{"formula": "GaAs(111)B with a K2SiF6(111) overlayer, coincidence cell 3", "xc": "ML-r2SCAN+rVV10", "remark": "this method failed a lab check", "interface separation energy [J/m2]": 0.22}